compound; symmetry; method; refractive index at 589 nm (along c)
Na2Hf4Ta2Au6O17; C2/m; ML-r2SCAN shifted to the HSE06 gap; 2.32
ordered K1.5Rb1.5Ag3As2; P1; ML-r2SCAN+rVV10 shifted to the HSE06 gap; 3.57
Er2SiO4S; Pm; ML-r2SCAN shifted to the HSE06 gap; 2.09
LaPr2Br3Cl6; P1; ML-r2SCAN+rVV10 shifted to the HSE06 gap; 1.94
La3TcO7; C2221; ML-r2SCAN shifted to the HSE06 gap; 2.38
Ag2CrCl5; P21; ML-r2SCAN+U+rVV10 shifted to the HSE06 gap; 2.09
CsP2AuN2; P-1; ML-r2SCAN shifted to the HSE06 gap; 2.37
ordered MgSn0.5Ge0.5P2; I-4; ML-r2SCAN shifted to the HSE06 gap; 3.23
Sm3I2BrO3; P2; ML-r2SCAN shifted to the HSE06 gap; 2.07
FePoCl; Pnnm; ML-r2SCAN shifted to the HSE06 gap + spin-orbit coupling; 3.41
Ni2CaF6; P42/ncm; ML-r2SCAN shifted to the HSE06 gap + spin-orbit coupling; 1.52
HgCdGeS4; P2/m; ML-r2SCAN shifted to the HSE06 gap; 2.69
ordered In0.2Al0.8As; Imm2; ML-r2SCAN+rVV10 shifted to the HSE06 gap; 3.28
CsCrO2; I-42d; ML-r2SCAN shifted to the HSE06 gap; 1.95
BNb3O9; P21/m; ML-r2SCAN shifted to the HSE06 gap; 2.21
Na2GdMoO4(PO4); Ibca; ML-r2SCAN shifted to the HSE06 gap; 1.77